Machine-learning estimates for materials that may not exist

Calculations on amorphous Si₀.₆Ba₀.₂₈Zr₀.₁₂O₁.₂₇N₀.₃ with ML-DFT (r2SCAN) (remark: a learned potential made the glass) yield a static dielectric constant ε0 of 10.3. With ML-r²SCAN+rVV10 with HSE06 band edges, we obtain for antisite Sb on the Se sublattice (Sb_Se) in Ga₈Cd₂MnSb₈Se₃ [P2₁3] (remark: further charges may be stable) a (0/-) level relative to the valence band maximum of 0.05 eV. Calculations on Cu(111) on top of fluorite-type PbF₂(110) with ML-r²SCAN+rVV10 (remark: this method failed a lab check) yield a work of interfacial separation per unit area of 0.53 J/m^2. With an ML model of a dielectric-dependent hybrid + SOC, we obtain for YInO3/LaScO3 on BiScO3(001) (remark: this method failed a lab check) a conduction-band edge of LaScO₃ above that of YInO₃ of 1.22 eV. Calculations on Pt₃Li₂Ge [R3̄m] with ML-DFT (r2SCAN) yield a shear modulus of 58 GPa. Calculations on the (100) surface of MgNi₆La₂ [Fm3̄m] with ML-DFT (r2SCAN) yield a WF of 3.30 eV. Calculations on amorphous (SiO₂)₀.₈₃(P₂O₅)₀.₁₄₆(Al₂O₃)₀.₀₂₃ with ML-r²SCAN+rVV10 (remark: a learned potential made the glass) yield a formation energy of -2.78 eV per atom. Calculations on the interface of InAlAs (75% In) with In₀.₃₇₅Al₀.₆₂₅As₀.₅₆₂₅P₀.₄₃₇₅, (001) orientation, at the in-plane lattice constant of InP with ML-HSE06 + SOC (remark: this method failed a lab check) yield a conduction-band edge of In₀.₃₇₅Al₀.₆₂₅As₀.₅₆₂₅P₀.₄₃₇₅ above that of In₀.₇₅Al₀.₂₅As of 0.55 eV. Calculations on Cr(110) on top of caesium chloride-type RuSi(110) with ML-r²SCAN+rVV10 (remark: this method failed a lab check) yield a work of interfacial separation per unit area of 4.32 J/m^2. Calculations on the (001) surface of Ti₂O₃H₂ [C2/m] with ML-DFT (r2SCAN) yield a specific surface energy of 0.41 J/m^2. With ML-r²SCAN+rVV10, we obtain for bilayer NbAg2Te3 (remark: this method failed a lab check) a separation work of 0.354 J/m^2. With ML-DFT (r2SCAN), we obtain for MgIn₂YC [P4/mmm] a formation energy from the elements of -0.20 eV per atom. With ML-r²SCAN+rVV10 with HSE06 band edges, we obtain for Pt3Sn(111) on CaO(001) (rock salt structure) a Schottky barrier to the conduction band of 3.01 eV. Calculations on an I4₁/amd Mo₂N(101)/Fm3̄m ScN(100) stack with ML-r²SCAN+rVV10 with HSE06 band edges (remark: this method failed a lab check) yield a Schottky barrier to the conduction band of 0.01 eV. Calculations on Ni on Zn's site in Ag2ZnSiS4 [I-42m] (in the growth that favours it most) with ML-r²SCAN with HSE06 band edges (remark: further charges may be stable) yield a defect formation energy E^f for a mid-gap Fermi level of 0.22 eV. With ML-DFT (r2SCAN), we obtain for the (0001) surface of AuLa₂Ge₃ [R3̄m] an OH adsorption energy (r2SCAN) of -1.73 eV. With an ML model of a dielectric-dependent hybrid + SOC, we obtain for the interface of β-(In₀.₁₂₅Ga₀.₈₇₅)₂O₃ with β-(Al₀.₇₅Ga₀.₂₅)₂O₃, (2̄01) orientation, at the in-plane lattice constant of β-Al₀.₅In₀.₂₅Ga₁.₂₅O₃ (remark: this method failed a lab check) a conduction-band edge of β-Al₁.₅Ga₀.₅O₃ above that of β-In₀.₂₅Ga₁.₇₅O₃ of 1.19 eV. With ML-r²SCAN with HSE06 band edges, we obtain for Cl at the F position (Cl_F) in Cu₂Mn₂KF₁₂ [Fmm2] (remark: further charges may be stable) a (+/0) level relative to the valence band maximum of 0.67 eV. With an ML model of a dielectric-dependent hybrid + SOC, we obtain for the interface of β-Al₀.₇₅In₀.₅Ga₀.₇₅O₃ with β-(Al₀.₂₅Ga₀.₇₅)₂O₃, (001) orientation, at the in-plane lattice constant of β-Al₀.₂₅Ga₁.₇₅O₃ (remark: this method failed a lab check) a conduction-band edge of β-Al₀.₅Ga₁.₅O₃ above that of β-Al₀.₇₅In₀.₅Ga₀.₇₅O₃ of 0.37 eV. Calculations on the (100) surface of Mo₆LiCl₁₃ [P1̄] (from the bulk band edges) with ML-hybrid DFT (HSE06) yield an ionization potential (IP) of 7.30 eV. Calculations on N at the S position (N_S) in LuCs₂P₂S₇ [C2] (optimal growth conditions for forming the defect) with ML-r²SCAN+rVV10 with HSE06 band edges (remark: further charges may be stable) yield a defect formation energy E^f for a mid-gap Fermi level of 1.78 eV. Calculations on N at the S position (N_S) in CaB₄S₇ [Pmn2₁] with ML-hybrid DFT (HSE06) (remark: further charges may be stable) yield a (0/-) level relative to the valence band maximum of 0.43 eV. Calculations on a film of R3̄m CaCN₂(112̄0) on Pmc2₁ ScAlN₂(010) [wurtzite (10-10)] with ML-r²SCAN+rVV10 with HSE06 band edges yield a valence-band edge of CaCN₂ above that of ScAlN₂ of -0.71 eV. With ML-r²SCAN with HSE06 band edges, we obtain for K at the Ba position (K_Ba) in BaF₂ (barium fluoride) [Fm3̄m] (remark: further charges may be stable) a (0/-) level relative to the valence band maximum of 2.40 eV. With ML-DFT (r2SCAN), we obtain for the (001) surface of Y₂Ca₅O₈ [Immm] an ionization potential (IP) of 4.46 eV. With ML-r²SCAN+rVV10, we obtain for Sb(0001) on top of molybdenum disilicide-type WSi₂(110) (remark: this method failed a lab check) a work of interfacial separation per unit area of 1.22 J/m^2. Calculations on UBaLiTe₃ [P2/m] with ML-r²SCAN+rVV10 yield an estimated Eg of 0.17 eV. Calculations on LaAl0.25Y0.75O3/BaSn0.75Ge0.25O3 on Ba0.5Pb0.5Hf0.25Sn0.75O3(001) with an ML model of a dielectric-dependent hybrid + SOC (remark: this method failed a lab check) yield a conduction-band edge of BaSn₀.₇₅Ge₀.₂₅O₃ above that of LaAl₀.₂₅Y₀.₇₅O₃ of -4.04 eV. With an ML model of an optimally tuned hybrid with spin-orbit coupling, we obtain for Ag₄V₃Te₃O₁₆ [C2/c] an estimated Eg of 3.13 eV. With ML-r²SCAN+rVV10, we obtain for Sn₃Cs₂I₈ [C2/m] an electron effective mass of 0.56 mₑ. With ML-r²SCAN+rVV10, we obtain for the (101̄) surface of BiTeSe₃ [P1̄] an ionization potential (IP) of 5.16 eV. With ML-hybrid DFT (HSE06), we obtain for AgCeK₂I₆Br₂ [P2₁] an estimated Eg of 0.72 eV.